Machine-learning estimates, not calculations

| Crystal | Space group | Case | Method | Remark | Result |
|---|---|---|---|---|---|
| o-HfO2 | Pca21 | Cd on Hf's site next to Ti on Hf's site | estimated HSE06 | - | binding energy of the complex formed via Cd_Hf(-1) + Ti_Hf(0) → Cd_Hf–Ti_Hf(-1) 0.28 eV |
| hexagonal La2O3 | - | one Mg atom in place of a host La atom and a single Na interstitial side by side | surrogate HSE06 | shallow levels aren't counted | ε(+1/0) referenced to the valence band edge 0.68 eV |
| crystalline InGaZnO4, with Ga and Zn ordered in rows | - | Be on Ga's site next to S on O's site | ML-HSE06 | - | pair binding energy (Be_Ga(-1) + S_O(+4) → Be_Ga–S_O(+3)) 2.94 eV |
| diamond cubic Si | Fd-3m | complex of a Ba_Si substitution and indium replacing a silicon atom | surrogate HSE06 | shallow levels aren't counted | ε(0/-1) referenced to the valence band edge 0.76 eV |